A fitted model's guesses.

## YNiB4 (yttrium nickel boride) (I4/mmm)
ML-DFT-r2SCAN results
intrinsic resistivity at 300 K: 35.5 μΩ cm

## intermetallic Y8Zr31Ir9Pt9 (P6_3/mmc)
ML-DFT-PBEsol results
intrinsic resistivity at 300 K: 188 μΩ cm

## Pd3Fe5Ga4In2Li (P4/mmm)
ML-PBEsol + spin-orbit coupling results
intrinsic resistivity at 300 K: 34.3 μΩ cm

## Pm5Cu6 (Cmmm)
ML-DFT-r2SCAN results
intrinsic resistivity at 300 K: 63 μΩ cm

## Ag24CdSn7 (Cc)
ML-DFT-r2SCAN results
intrinsic resistivity at 300 K: 17.7 μΩ cm

## La5Sn2Si (lanthanum tin silicide) (Ama2)
ML-DFT-r2SCAN results
intrinsic resistivity at 300 K: 227 μΩ cm

## PdZnMg (F-43m)
ML-DFT-r2SCAN results
intrinsic resistivity at 300 K: 6.5 μΩ cm

## Sc3Ta6C5N4 (I-4m2)
ML-DFT-r2SCAN results
intrinsic resistivity at 300 K: 35.7 μΩ cm

## Ti3AgN (titanium silver nitride) (Cmcm)
ML-DFT-r2SCAN results
intrinsic resistivity at 300 K: 51 μΩ cm

## Ni5InSe8 (nickel indium selenide) (F-43m)
ML-DFT-r2SCAN results
intrinsic resistivity at 300 K: 59 μΩ cm

## Tl2Hg3Te6 (thallium mercury telluride) (C2/m)
ML-DFT-r2SCAN results
intrinsic resistivity at 300 K: 105 μΩ cm

## Cu2ScTh3Si3C (Cmmm)
ML-DFT-r2SCAN results
intrinsic resistivity at 300 K: 77 μΩ cm

## Y2TiRh4P3 (yttrium titanium rhodium phosphide) (P-4m2)
ML-DFT-PBEsol results
intrinsic resistivity at 300 K: 106 μΩ cm

## Sc5MgBe4N4 (scandium magnesium beryllium nitride) (R-3m)
ML-DFT-PBEsol results
intrinsic resistivity at 300 K: 23.3 μΩ cm

## Zr2ZnS (P63/mmc)
ML-DFT-r2SCAN results
intrinsic resistivity at 300 K: 63 μΩ cm

## intermetallic MoNi4Rh (Pmm2)
ML-PBEsol + spin-orbit coupling results
intrinsic resistivity at 300 K: 30.6 μΩ cm